Compound	Functional	Remark	Dens. [g/cm³]
Fe58Al27Ni15 amorphous alloy (at.%)	ML-r²SCAN	a learned potential made the glass	6.51
a-(MgO)0.684(La2O3)0.243(Nb2O5)0.072	ML-r²SCAN+rVV10	a learned potential made the glass	4.90
a-Al47Zn4Se49 (at.%)	ML-r²SCAN+rVV10	a learned potential made the glass	3.69
a-As14Te5Se81 (at.%)	ML-r²SCAN+rVV10	a learned potential made the glass	4.37
amorphous Ge17As15Te68	ML-r²SCAN+rVV10	a learned potential made the glass	5.37
a-(ZnO)0.76(WO3)0.14(GeO2)0.1	ML-r²SCAN+rVV10	a learned potential made the glass	5.82
a-Ga34Se31S35 (at.%)	ML-r²SCAN+rVV10	a learned potential made the glass	3.93
amorphous Ge81Y19 oxide	ML-r²SCAN+rVV10	a learned potential made the glass	4.33
a-(ZnO)0.52(SrO)0.48	ML-r²SCAN+rVV10	a learned potential made the glass	4.94
a-(Ta2O5)0.427(ZrO2)0.387(Y2O3)0.185	ML-r²SCAN+rVV10	a learned potential made the glass	6.93
Cu64Mo36 amorphous alloy (at.%)	ML-r²SCAN	a learned potential made the glass	9.37
amorphous Ta58Te24B18 oxide	ML-r²SCAN+rVV10	a learned potential made the glass	6.29
a-(Al2O3)0.587(Y2O3)0.248(SrO)0.165	ML-r²SCAN+rVV10	a learned potential made the glass	3.85
amorphous Si63La37 oxide	ML-r²SCAN+rVV10	a learned potential made the glass	4.07
amorphous Al75Y13La12 oxide	ML-r²SCAN+rVV10	a learned potential made the glass	3.94
a-(ZrO2)0.91(SrO)0.09	ML-r²SCAN+rVV10	a learned potential made the glass	5.37
a-(In2O3)0.207(MgO)0.347(GeO2)0.32(Ga2O3)0.127	ML-r²SCAN+rVV10	a learned potential made the glass	5.19
a-Al37Se63 (at.%)	ML-r²SCAN+rVV10	a learned potential made the glass	3.85
amorphous Ta71Mg16C13 oxide	ML-r²SCAN+rVV10	a learned potential made the glass	6.74
a-Si0.89Sr0.11O0.615N0.85	ML-r²SCAN+rVV10	a learned potential made the glass	3.00
a-(Al2O3)0.481(Li2O)0.217(B2O3)0.189(SiO2)0.113	ML-r²SCAN+rVV10	a learned potential made the glass	2.59
non-crystalline SiCaON (29.2 at.% Si, 13.1 at.% Ca, 30 at.% O and 27.7 at.% N)	ML-r²SCAN+rVV10	a learned potential made the glass	2.85
a-(GeO2)0.59(HfO2)0.36(ZrO2)0.05	ML-r²SCAN+rVV10	a learned potential made the glass	5.91
amorphous Al85Sc15 oxide	ML-r²SCAN+rVV10	a learned potential made the glass	3.26
Co54Fe22B24 amorphous alloy (at.%)	ML-r²SCAN	a learned potential made the glass	7.96
Fe65Nb10B25 amorphous alloy (at.%)	ML-r²SCAN	a learned potential made the glass	7.42
Fe63Co19Ti18 amorphous alloy (at.%)	ML-r²SCAN	a learned potential made the glass	7.29
Co82Si4B14 amorphous alloy (at.%)	ML-r²SCAN	a learned potential made the glass	8.37
amorphous Si63B37 oxynitride with 58% N	ML-r²SCAN+rVV10	a learned potential made the glass	2.48
a-Ni63Pd23P4N10 (at.%)	ML-r²SCAN	a learned potential made the glass	9.17
Fe54Zr33W13 amorphous alloy (at.%)	ML-r²SCAN	a learned potential made the glass	8.77
a-(TiO2)0.93(Ta2O5)0.07	ML-r²SCAN+rVV10	a learned potential made the glass	4.61